Formula  Method  Remark  Conduction-band offset (second layer minus the first layer) [eV]
junction between LaGa0.75Lu0.25O3 and Ba0.5Sr0.5TiO3 on NaTa0.25Nb0.75O3(001)  an ML model of a dielectric-dependent hybrid + spin-orbit coupling  this method failed a lab check  -2.82
KTa0.5Sb0.5O3/NaSbO3 on SrTiO3(001)  an ML model of a dielectric-dependent hybrid + spin-orbit coupling  this method failed a lab check  -2.34